{"compound": "Sr2Mg3O5", "space_group": "Pmmn", "method": "ML-r2SCAN meta-GGA", "magnetic moment [μB/atom]": 0.000}
{"compound": "AuNi2P2RhY3", "space_group": "P4/mmm", "method": "ML-r2SCAN meta-GGA", "colour CIELAB (L*)": 74.4}
{"compound": "NiMnZn2", "space_group": "Pmma", "method": "ML-r2SCAN meta-GGA", "resistivity times mean free path along worst axis [×10⁻¹⁶ Ω m²]": 18.4}
{"compound": "Fe5P6BiO24", "space_group": "P1", "method": "ML-r2SCAN+U", "distance to the next conduction band of its spin [eV]": 0.06}
{"compound": "Al2BiInK2", "space_group": "P21/c", "system": "strontium substituting for bismuth, growth conditions giving the lowest defect formation energy", "method": "ML-r2SCAN with HSE06 band edges", "remark": "further charges may be stable", "formation energy with Fermi level at valence band top (charge 0) [eV]": 1.85}
{"compound": "Li3YS3", "space_group": "P21/m", "method": "ML-r2SCAN+rVV10", "electron density of states mass [m_e]": 1.03}
{"compound": "AlErTi2", "space_group": "P63/mmc", "method": "ML-r2SCAN meta-GGA", "states at Fermi level [per eV per atom]": 0.75}
{"compound": "C12N4Na18O6", "space_group": "P21/c", "method": "ML-r2SCAN+rVV10 shifted to the HSE06 gap", "refractive index at long wavelengths": 1.81}
{"compound": "Ag4AlInSr2", "space_group": "I4/mmm", "method": "ML-r2SCAN meta-GGA", "density [g/cm³]": 6.33}
{"compound": "Ba5SnTe6", "space_group": "C2/m", "system": "dysprosium substituting for tin, growth conditions giving the lowest defect formation energy", "method": "ML-r2SCAN+rVV10 with HSE06 band edges", "remark": "further charges may be stable", "formation energy with Fermi level at valence band top (charge 0) [eV]": 1.04}
{"compound": "Co2InIr3", "space_group": "C2/m", "method": "ML-r2SCAN meta-GGA", "bulk over shear modulus": 2.37}
{"compound": "F6Fr2KSc", "space_group": "Fm-3m", "method": "ML-r2SCAN meta-GGA", "estimated gap slope with log volume [eV]": -6.44}
{"compound": "CCo2Ge12Th2Y4", "space_group": "Fm-3m", "method": "ML-r2SCAN meta-GGA", "size of the spin polarisation at Fermi level [%]": 2.7}
{"compound": "Gd2S12W3", "space_group": "Pbcn", "method": "ML-r2SCAN meta-GGA", "distance to the next conduction band of its spin [eV]": 0.01}
{"compound": "Ni3Sr3Zn8", "space_group": "Immm", "method": "ML-r2SCAN meta-GGA", "mean interband ε2 from 800 to 2500 nm": 38.4}
{"compound": "Al4V14GaFe3", "space_group": "P-6", "method": "ML-r2SCAN meta-GGA", "resistivity times mean free path [×10⁻¹⁶ Ω m²]": 23.6}